Output of a DFT surrogate

## Immm Sr2PdO3(001) on Fm-3m SrS(100)
ML-r2SCAN+rVV10 results
remark: this method failed a lab check
work of separation: 0.62 J/m²

## amorphous H83Ca17 oxynitride with 35% N
ML-r2SCAN results
remark: a learned potential made the glass
static dielectric constant: 8.3

## ytterbium scandium tantalum oxide (Yb₂ScTaO₆) (P1̄, triclinic)
ML-r2SCAN results
bulk modulus: 168 GPa

## Sc₃RuC₄/InAlP₂(001) stack
ML-r2SCAN results
interface energy: -0.47 J/m²